Output of a DFT surrogate for possibly hypothetical materials:

Mg₂O₅Te in C2/c, #15, absolute temperature 300 K by ML-r²SCAN => κL (isotopically pure) 10.4 W/(m K)
F₆K₂O₅Sr₂TaV in Cmcm, #63, absolute temperature 300 K by ML-r²SCAN => κL (isotopically pure) 1.15 W/(m K)
As₃LaLi₆ in Pnma, #62 by ML-r2SCAN+rVV10 => κL (avg., isotopically pure, 300 K, r2SCAN-BTE) 1.79 W/(m K)
CdCu₂OSiTe₃ in Cm, #8 by ML-r²SCAN => κL (avg., isotopically pure, 300 K, r2SCAN-BTE) 2.39 W/(m K)